Machine-learning estimates, not calculations

1. ferroelectric orthorhombic ZrO2(110) covered by TaP(103): ML-estimated r²SCAN+rVV10 (remark: this method failed a lab check: work of separation) W_sep 1.5 J/m2
2. NdS2(100) covered by Al(100): ML-estimated r²SCAN+rVV10 (remark: this method failed a lab check: work of separation) W_sep 1.04 J/m2
3. Pm-3m RuAl(110) on I41/amd ZrSiO4(100): ML-estimated r²SCAN+rVV10 (remark: this method failed a lab check: work of separation) W_sep 1.07 J/m2
4. VB(010) covered by Tb(10-10): ML-estimated r²SCAN+rVV10 W_sep 3.9 J/m2
5. Pm-3m HoRh(111) on Pnma IrSi(101): ML-estimated r²SCAN+rVV10 W_sep 3.6 J/m2
6. Fm-3m Al(111) on P4/mmm FePd(101): ML-estimated r²SCAN+rVV10 W_sep 3.32 J/m2
7. ScTe(10-10) covered by ZrTe2(0001): ML-estimated r²SCAN+rVV10 W_sep 0.26 J/m2
8. Fm-3m Au(110) on P21/c Bi2O3(10-1): ML-estimated r²SCAN+rVV10 (remark: this method failed a lab check: work of separation) W_sep 0.62 J/m2